Within ML-r2SCAN+rVV10, a-Te-Mg-B (26 at.% Mg and 11 at.% B, balance Te) (remark: a learned potential made the glass) is found to have an elastic modulus of 27.4 GPa.

a-NiH (2.018 g/cc) was studied in ML-r2SCAN+rVV10 (remark: a learned potential made the glass), where its elastic modulus equals 111 GPa.

a-Ge-Te-Sb-Si (35 at.% Te, 7 at.% Sb and 5 at.% Si, balance Ge) was studied in ML-r2SCAN+rVV10 (remark: a learned potential made the glass), where its elastic modulus equals 39.5 GPa.

amorphous Al68Ge24Si4P4 oxide was studied in ML-r2SCAN+rVV10 (remark: a learned potential made the glass), where its elastic modulus equals 127 GPa.

Within ML-r2SCAN+rVV10, amorphous lanthanum silicon niobium oxide (La0.6Si0.31Nb0.09O1.745) (remark: a learned potential made the glass) is found to have an elastic modulus of 78 GPa.

a-B-Si-Ni-Ca (26 at.% Si, 24 at.% Ni and 22 at.% Ca, balance B) was studied in ML-DFT (r2SCAN) (remark: a learned potential made the glass; the modulus is about 15% above a fully relaxed glass's), where its elastic modulus equals 94 GPa.

Within ML-r2SCAN+rVV10, amorphous gallium tungsten tin oxide (Ga0.46W0.29Sn0.25O2.06) (remark: a learned potential made the glass) is found to have an elastic modulus of 75 GPa.

Within ML-r2SCAN+rVV10, amorphous Ta60Ba26Nb14 oxide (remark: a learned potential made the glass) is found to have an elastic modulus of 66 GPa.